Machine-learning estimates, not calculations

Pm-3m LaCd(110) on F-43m ZnTe(110) was studied in ML-predicted r²SCAN+rVV10 (remark: this method failed a lab check: work of separation), where its W_sep equals 1.23 J m-2.